Q: What does ML-r²SCAN give for ordered Y5Si0.25Ge0.75S4 in P6_3mc?
A: The solar absorptance of an opaque sample is 52.5 %.

Q: What does ML-r²SCAN give for Ba2Ra2Tb3Ni6 in I4mm?
A: The solar absorptance of an opaque sample is 45.2 %.

Task: estimate the ML-r²SCAN result for Y2ZnGa5 in I4mm.
Answer: solar absorptance of an opaque sample 31.3 %

Task: estimate the ML-r²SCAN result for ordered Hf0.75Ti0.25Li in Cmcm.
Answer: solar absorptance of an opaque sample 39.8 %

Task: estimate the ML-r²SCAN result for Sc2Ga16S in R3m.
Answer: solar absorptance of an opaque sample 26.6 %

Task: estimate the ML-r²SCAN result for SrZn2GaZr in I-4m2.
Answer: solar absorptance of an opaque sample 45.7 %

Task: estimate the ML-r²SCAN result for TiCrPdGa in F-43m.
Answer: solar absorptance of an opaque sample 48.6 %

Task: estimate the ML-r²SCAN result for LaNb8Cu3Si4BSb3 in R3m.
Answer: solar absorptance of an opaque sample 46.3 %

Q: What does ML-r²SCAN give for YMg2In in R-3m?
A: The solar absorptance of an opaque sample is 40.3 %.

Q: What does ML-r²SCAN give for Y4SnCMg in Cmcm?
A: The solar absorptance of an opaque sample is 51.7 %.

Task: estimate the ML-r2SCAN+rVV10 result for Ba10AsRh2Au2N3 in P4/mmm.
Answer: solar absorptance of an opaque sample 62.7 %

Q: What does ML-r²SCAN give for ordered Ba0.5Sr0.5Nb3V3Sb4 in Cmmm?
A: The solar absorptance of an opaque sample is 48.7 %.

Task: estimate the ML-r²SCAN result for TiNb2Ge3 in P4/mmm.
Answer: solar absorptance of an opaque sample 43.4 %

Q: What does ML-r²SCAN give for W3Ti2Si4 in C2?
A: The solar absorptance of an opaque sample is 45.7 %.

Q: What does ML-r²SCAN give for Y2Pt4Pd3 in Cmce?
A: The solar absorptance of an opaque sample is 38.6 %.

Task: estimate the ML-r²SCAN result for YMg11In in C2/m.
Answer: solar absorptance of an opaque sample 22.9 %